ML estimates (not first-principles results)

ML-r2SCAN+rVV10 with HSE06 band edges run on nickel (111)/fluorite-structured lead fluoride (111) stack finished: n-type SBH = 2.4 eV
ML-r2SCAN+rVV10 run on antimony (0001)/Sn-ended orthorhombic perovskite-structured strontium stannate (010) stack (remark: this method failed a lab check) finished: work of separation (WoS) = 0.6 J/m²
ML-r²SCAN run on Ag2AlGaTe2Se2 in C2 finished: heat of formation = -0.5 eV per atom
ML-r²SCAN run on Sn2P in Cmcm, No. 63, (100) face finished: work function Φ = 4.3 eV
ML-r²SCAN run on ordered Cs2Ba0.5Sr0.5Te2O8 in C2/c, No. 15 finished: bulk modulus K = 47 GPa
ML-r2SCAN with HSE06 band edges run on Zn2CaAs2 in P-3m1, No. 164, Nd(Ca) center (remark: further charges may be stable; 4f levels left out) finished: (+1/0) level relative to the valence band maximum = 1.2 eV
ML-r2SCAN+rVV10 run on bilayer As2SO6 (remark: this method failed a lab check) finished: interlayer separation energy = 0.31 J/m²
ML-HSE run on C12H7CuF5N in P-1, No. 2 finished: estimated energy band gap = 3.2 eV